Surrogate-model predictions

Q: What does estimated r2SCAN+rVV10 give for LaB6(111)/LiGa(111)?
A: The work of separation W_sep is 1.13 J m⁻².

Q: What does estimated r2SCAN+rVV10 give for YPt2(111)/Ta2Te3(20-1)?
A: The work of separation W_sep is 1.34 J m⁻².

Q: What does estimated r2SCAN+rVV10 give for TaN(11-20) [P-6m2]/Lu2WO6(101) (remark: this method failed a lab check: work of separation)?
A: The work of separation W_sep is 2.29 J m⁻².

Q: What does estimated r2SCAN+rVV10 give for Th(111)/PbSe(100) (remark: this method failed a lab check: work of separation)?
A: The work of separation W_sep is 1.93 J m⁻².

Task: estimate the estimated r2SCAN+rVV10 result for TaNi3(010)/NbAs(001).
Answer: work of separation W_sep 4.75 J m⁻²

Task: estimate the estimated r2SCAN+rVV10 result for Fm-3m BaO(100) on P-4m2 InGaSb2(001) [zincblende (100)].
Answer: work of separation W_sep 0.77 J m⁻²

Task: estimate the estimated r2SCAN+rVV10 result for ZrPtGe(100)/Mo3Ga(100).
Answer: work of separation W_sep 4.11 J m⁻²

Q: What does estimated r2SCAN+rVV10 give for WSi2(101)/Ba2HfS4(110) (remark: this method failed a lab check: work of separation)?
A: The work of separation W_sep is 1.1 J m⁻².

Q: What does estimated r2SCAN+rVV10 give for Fm-3m Pd(110) on Pm-3m HfIr3(111)?
A: The work of separation W_sep is 4.07 J m⁻².

Q: What does estimated r2SCAN+rVV10 give for P-62m Pd2Si(10-10) on P63/mmc Nb2GaC(0001)?
A: The work of separation W_sep is 4.36 J m⁻².

Task: estimate the estimated r2SCAN+rVV10 result for TaIr3(110)/ZnV2O6(001) (remark: this method failed a lab check: work of separation).
Answer: work of separation W_sep 2.15 J m⁻²

Task: estimate the estimated r2SCAN+rVV10 result for TiS3(10-1)/Rb2PtCl6(110).
Answer: work of separation W_sep 0.27 J m⁻²

Task: estimate the estimated r2SCAN+rVV10 result for Fm-3m Co(111) on P63/m Si3N4(10-10) (remark: this method failed a lab check: work of separation).
Answer: work of separation W_sep 2.43 J m⁻²

Q: What does estimated r2SCAN+rVV10 give for Fm-3m Al(100) on P4/mmm MnPt(101)?
A: The work of separation W_sep is 3.45 J m⁻².

Task: estimate the estimated r2SCAN+rVV10 result for Pm(0001)/La4Ti3O12(0001) (remark: this method failed a lab check: work of separation).
Answer: work of separation W_sep 1.54 J m⁻²

Q: What does estimated r2SCAN+rVV10 give for Be(10-10)/Ta2C(01-11)?
A: The work of separation W_sep is 3.83 J m⁻².